Fm-3m Mg2Si(110) on Pm-3m LaAlO3(100)
functional: ML-r²SCAN+rVV10 with HSE06 band edges
band offset VBM(Mg2Si) − VBM(LaAlO3): 4.2 eV

a-SiO2/a-HfO2 heterostructure with a ternary oxide interlayer of 75 cation% Ba and 25 cation% V
functional: ML-r2SCAN meta-GGA
remark: a learned potential made the glass; this method failed a lab check; the HfO2 is largely crystalline
threshold voltage shift ΔV_th: -1.14 V

Fm-3m RbI(100) on R3m MoS2(0001)
functional: ML-r²SCAN+rVV10 with HSE06 band edges
band offset VBM(RbI) − VBM(MoS2): -0.4 eV

TaC(100) contact to ML SnSe
functional: ML-r²SCAN+rVV10
rigid work of separation: 0.9 J/m^2

BaMg2As2 [P-3m1], K_Ba
functional: ML-r²SCAN+rVV10 with HSE06 band edges
remark: further charges may be stable
(0/1-) defect level above the top of the valence band: 0.0 eV

ScAlB2 [Pnma]
functional: ML-r2SCAN meta-GGA
shear modulus of elasticity: 130 GPa

interface between Ag(111) and X1 oxyorthosilicate-type La2SiO5(100)
functional: ML-r²SCAN+rVV10 with HSE06 band edges
n-type SBH: 3.1 eV

Mo(110) on YF3(001) (β-YF3 structure)
functional: ML-r²SCAN+rVV10 with HSE06 band edges
n-type SBH: 3.7 eV

a-B64H36 (mass density 2.001 g cm⁻³)
functional: ML-r²SCAN+rVV10
remark: a learned potential made the glass
formation energy: 0.1 eV atom⁻¹

Sr11Lu24MgO48 [Imm2]
functional: ML-HSE06 hybrid DFT
estimated band gap: 4.6 eV

Sc2Mo3O12 [Pbcn], Pm on Sc's site, in the growth that favours it most
functional: ML-r²SCAN with HSE06 band edges
remark: further charges may be stable
formation energy with the Fermi level at midgap: 0.6 eV

CrPt3/Ge(110) Schottky junction
functional: ML-r2SCAN meta-GGA
interfacial energy γ: -0.2 J/m^2